Q: What does ML-DFT (r2SCAN) give for HfGe2O6 [C2/c] (T = 300 K)?
A: The κ_lat without phonon-isotope scattering is 4.1 W/mK.

Q: What does ML-r2SCAN+rVV10 give for amorphous Se85P15 (remark: a learned potential made the glass)?
A: The tensile modulus is 12.7 GPa.

Q: What does ML-DFT (r2SCAN) give for amorphous S43Ge42Te15 (remark: a learned potential made the glass)?
A: The zero-frequency dielectric constant is 14.3.

Task: estimate the ML-DFT-PBEsol result for a (10-12)-oriented surface of Ta4AlC3 [P6_3/mmc].
Answer: γ_surf 2.61 J/m²

Q: What does ML-DFT (r2SCAN) give for a neutral C vacancy (V_C) in C8W7 [Cmcm] (under carbon-rich conditions)?
A: The defect formation energy is 1.24 eV.

Q: What does ML-r2SCAN+rVV10 with HSE06 band edges give for Im-3m Fe(110) on P-4m2 AlInAs2(100) [zincblende (110)] (remark: this method failed a lab check)?
A: The Schottky barrier Φn is 0.32 eV.

Task: estimate the ML-DFT (r2SCAN) result for CdTi2O5 [C2/c].
Answer: static εr 36.7

Task: estimate the ML model of the study of adsorption in HSE06 (starting from r2SCAN's structures) result for a (101)-oriented surface of MoNi [P4/mmm].
Answer: adsorption energy E_ads of S at the HSE06 level -2.78 eV

Task: estimate the ML-r2SCAN+rVV10 result for LaGeSbO6 [P312].
Answer: shear modulus G 65 GPa

Task: estimate the ML-DFT (r2SCAN) result for a neutral Zn vacancy (V_Zn) in AgZn2AlO4 [Pmn2_1] (under zinc-rich conditions).
Answer: defect formation energy 5.51 eV

Q: What does ML-hybrid DFT (HSE06) give for Sr7Ag8Al(AsO4)8 [P1]?
A: The estimated bandgap energy is 0.20 eV.

Q: What does ML-DFT (r2SCAN) give for Ba3AgAsO6 [R-3c]?
A: The effective mass of a hole (m*h) is 4.3 m_e.